All results below come from a machine-learned surrogate that estimates what the named method would give; none is a calculation or measurement. Some random noise has been added.

Question: For substitutional S on the Si site adjacent to one Zn atom in an interstitial position in Si (remark: all defects neutral), what is the binding energy in ML-estimated HSE06? Answer: about 1.1 eV.
Within ML-estimated HSE06, the pair binding strength (energy by which the neutral pair lies below its separate neutral constituents) for Ag substituting for Ge and substitutional Cr on the Si site side by side in SiGe, ordered as zinc blende (the real alloy is random) comes to 0.5 eV.
The ML-estimated HSE06 value of the full dissociation energy (cost of separating the cluster into a vacancy and individual dopants, all neutral) for the dopant-decorated vacancy NGa2V in Ge is 3.19 eV.
Entry for the Fe interstitial trapped by the vacancy-centred Bi2V cluster in Ge (remark: all defects neutral): ML-estimated HSE06 interstitial trapping energy = 1.8 eV.
Property: association energy (energy released on pairing, with all species neutral); system: germanium with a substitutional Br atom sitting right next to Co at a site normally held by Ge; ML-estimated HSE06 value: 1.8 eV.
The attachment energy (one extra neutral interstitial joining a neutral cluster, positive if bound) that ML-estimated HSE06 assigns to the complex formed when a single C interstitial joins a vacancy whose nearest neighbours include three Ge in Si is 5.5 eV.
Q: What is the ML-estimated HSE06 trap binding energy (last interstitial only, all species neutral, positive if trapped) for a vacancy decorated with two Sb on adjacent substitutional sites in silicon with the Ru interstitial attached? A: 2.9 eV.
ML-estimated HSE06 puts the binding energy (energy released when two neutral defects form a neutral pair) for one vanadium atom in an interstitial position and a single Pd interstitial side by side in SiGe, ordered as zinc blende (the real alloy is random) at 1.1 eV.
For the stepwise interstitial binding energy for a monovacancy with four P substituted in its first shell in Ge after capturing interstitial B (remark: all defects neutral), the ML-estimated HSE06 value is 3.0 eV.
This section concerns the defect in Si made by adding a single Hf interstitial to a complex of one vacancy and three Se on adjoining lattice sites (remark: all defects neutral), whose interstitial trapping energy in ML-estimated HSE06 is 1.90 eV.
If you need the defect-defect binding energy for an extra Ti atom between lattice sites adjacent to Ca substituting for Si in silicon (remark: all defects neutral), ML-estimated HSE06 gives about 2.67 eV.
As for the Hf_i defect and one Co atom in place of a host Si atom in adjacent positions in the silicon lattice, the neutral-pair binding energy with ML-estimated HSE06 comes out at about 2.32 eV.
In ML-estimated HSE06, the binding energy (energy released when two neutral defects form a neutral pair) associated with the first-neighbour pair formed by C at a site normally held by Ge and a single Ag atom replacing Ge in germanium is 0.54 eV.
Within the ML-estimated HSE06 approximation, the complex binding energy (sum of the two neutral formation energies minus that of the neutral pair) for the nearest-neighbour pair of a substitutional Li atom and Ti on a host lattice site in germanium takes the value 1.8 eV.
The ML-estimated HSE06 pair binding energy for a pair of adjacent defects in Ge comprising Cu on a host lattice site and Zr on the Ge sublattice (remark: all defects neutral) is 1.4 eV.
Note that the ML-estimated HSE06 pair dissociation energy (energy needed to split the neutral pair into isolated neutral defects) for a pair of adjacent defects in germanium comprising one C atom in an interstitial position and an extra F atom between lattice sites is 2.0 eV.
